At the ML-r2SCAN+rVV10 level, LiSiHSe$_3$ (C2/m, #12) shows an energy separation between the two highest valence bands of 0.172 eV.

At the ML-r2SCAN+rVV10 level, C$_{12}$H$_9$F$_3$Br$_2$O (P$\bar{1}$, #2) shows an energy separation between the two highest valence bands of 0.029 eV.

At the ML-r2SCAN+rVV10 level, C$_{16}$H$_{16}$Cl$_2$Ti (P$\bar{1}$, #2) shows an energy separation between the two highest valence bands of 0.023 eV.

At the ML-r2SCAN level, Sc$_3$B$_2$N$_5$ (P2$_1$/c, #14) shows an energy separation between the two highest valence bands of 0.034 eV.

According to ML-r2SCAN+rVV10, the barium silver nitride Ba₈AgN₅ (I4̄) has an energy separation between the two highest valence bands of 0.095 eV.

At the ML-r2SCAN level, Zn$_3$V$_2$S$_8$ (C2/c, #15) shows an energy separation between the two highest valence bands of 0.041 eV.

At the ML-r2SCAN+rVV10 level, RbCeCl$_5$ (P2$_1$2$_1$2$_1$, #19) shows an energy separation between the two highest valence bands of 0.000 eV.

According to ML-r2SCAN+rVV10, Ge$_3$Te$_2$O (P$\bar{3}$m1, #164) has an energy separation between the two highest valence bands of 0.742 eV.

At the ML-r2SCAN level, Dy2Cd(SO4)2(TeO3)2 (P-1) shows an energy separation between the two highest valence bands of 0.039 eV.

At the ML-r2SCAN level, ScLuO$_2$S (P2$_1$/m, #11) shows an energy separation between the two highest valence bands of 0.197 eV.

According to ML-r2SCAN, Sr$_2$ZrF$_8$ (C2/m, #12) has an energy separation between the two highest valence bands of 0.032 eV.

At the ML-r2SCAN+rVV10 level, Ba$_3$LaO$_3$Cl$_3$ (Pnma, #62) shows an energy separation between the two highest valence bands of 0.000 eV.

According to ML-r2SCAN, Ac$_2$OS$_2$ (Cmc2$_1$, #36) has an energy separation between the two highest valence bands of 0.052 eV.

According to ML-r2SCAN+rVV10, Rb$_3$Se$_2$S (P$\bar{6}$2m, #189) has an energy separation between the two highest valence bands of 0.000 eV.

According to ML-r2SCAN+rVV10, C$_{20}$H$_{14}$Br$_2$O$_2$ (P$\bar{1}$, #2) has an energy separation between the two highest valence bands of 0.038 eV.

According to ML-r2SCAN, CaSi$_2$O$_5$ (Amm2, #38) has an energy separation between the two highest valence bands of 0.316 eV.

According to ML-r2SCAN, Na$_2$La$_2$B$_2$N$_4$O$_{16}$(OH)$_2$ (P2$_1$/c, #14) has an energy separation between the two highest valence bands of 0.000 eV.

At the ML-r2SCAN level, NaTlCdF$_4$ (I4mm, #107) shows an energy separation between the two highest valence bands of 0.848 eV.

At the ML-r2SCAN level, Rb$_2$Na$_3$IO$_6$ (C2/m, #12) shows an energy separation between the two highest valence bands of 0.010 eV.

At the ML-r2SCAN level, SrBeSiO4 (Cm) shows an energy separation between the two highest valence bands of 0.175 eV.

According to ML-r2SCAN, KMgP$_3$O$_9$ (P2$_1$2$_1$2$_1$, #19) has an energy separation between the two highest valence bands of 0.001 eV.

According to ML-r2SCAN+rVV10, RbGaThH$_6$ (P2$_1$/c, #14) has an energy separation between the two highest valence bands of 0.079 eV.

According to ML-r2SCAN, LiMgGeOsO6 (Pnn2) has an energy separation between the two highest valence bands of 0.010 eV.

According to ML-r2SCAN+rVV10, Ba3Sr3Ca2Te8 (P21) has an energy separation between the two highest valence bands of 0.001 eV.

According to ML-r2SCAN+rVV10, SiTe$_2$Se$_2$ (P3$_1$, #144) has an energy separation between the two highest valence bands of 0.231 eV.

According to ML-r2SCAN, LuTc$_2$O$_8$I (P$\bar{3}$m1, #164) has an energy separation between the two highest valence bands of 0.018 eV.

According to ML-r2SCAN+rVV10, Ba$_2$Ra$_4$Ca$_3$O$_9$ (P1, #1) has an energy separation between the two highest valence bands of 0.023 eV.

At the ML-r2SCAN level, CaAlBO4 (Pnma) shows an energy separation between the two highest valence bands of 0.004 eV.

At the ML-r2SCAN+rVV10 level, Cu(NH3)5F2·NH3 (P21) shows an energy separation between the two highest valence bands of 0.095 eV.

According to ML-r2SCAN, Rb$_2$LiAlH$_6$ (Fm$\bar{3}$m, #225) has an energy separation between the two highest valence bands of 0.556 eV.

At the ML-r2SCAN level, CaZn$_2$HgP$_4$ (P42$_1$2, #90) shows an energy separation between the two highest valence bands of 0.002 eV.

According to ML-r2SCAN, Dy$_6$Al$_2$Ag$_5$SbSe$_{17}$ (P2$_1$2$_1$2, #18) has an energy separation between the two highest valence bands of 0.010 eV.